Estimates for ideal, clean interfaces

Q: What does ML-predicted r2SCAN+rVV10 give for a hexagonal Dy (0001)/orthorhombic CoGe₂ (110) stack?
A: The work of separation is 3.48 J/m².

Q: What does ML-predicted r2SCAN+rVV10 give for a rutile RuO₂ (110)/orthorhombic ZrPtGe (101) stack?
A: The work of separation is 3.49 J/m².

Q: What does ML-predicted r2SCAN+rVV10 give for a hexagonal Tm (101̄1)/fcc Pt (111) stack?
A: The work of separation is 5.26 J/m².

Q: What does ML-predicted r2SCAN+rVV10 give for an α2-Ti₃Al (101̄0)/hexagonal Pd₂Si (112̄1) stack?
A: The work of separation is 3.88 J/m².

Q: What does ML-predicted r2SCAN+rVV10 give for Im-3m V(110) on I-43m Li3NbO4(110) (remark: this method failed a lab check: work of separation)?
A: The work of separation is 1.72 J/m².

Task: estimate the ML-predicted r2SCAN+rVV10 result for Pm-3m ErMg(111) on Fd-3m PrPt2(111).
Answer: work of separation 3.55 J/m²

Q: What does ML-predicted r2SCAN+rVV10 give for a cubic Nb₃Al₂C (100)/cubic ZrRu (100) stack?
A: The work of separation is 5.25 J/m².

Q: What does ML-predicted r2SCAN+rVV10 give for an orthorhombic Y₃Ge₄ (001)/β-NaN₃ (112̄0) stack (remark: this method failed a lab check: work of separation)?
A: The work of separation is 0.75 J/m².

Task: estimate the ML-predicted r2SCAN+rVV10 result for a rutile IrO₂ (110)/trigonal BeF₂ (011̄1) stack (remark: this method failed a lab check: work of separation).
Answer: work of separation 1.3 J/m²

Q: What does ML-predicted r2SCAN+rVV10 give for a monoclinic MoO₂ (010)/hexagonal perovskite Ba₅Nb₄O₁₅ (0001) stack (remark: this method failed a lab check: work of separation)?
A: The work of separation is 0.65 J/m².

Q: What does ML-predicted r2SCAN+rVV10 give for a fcc Al (111)/cubic SrMg (110) stack?
A: The work of separation is 1.49 J/m².

Q: What does ML-predicted r2SCAN+rVV10 give for a hexagonal Ta₂AlC (0001)/monoclinic As₂Te₃ (201) stack (remark: this method failed a lab check: work of separation)?
A: The work of separation is 3.15 J/m².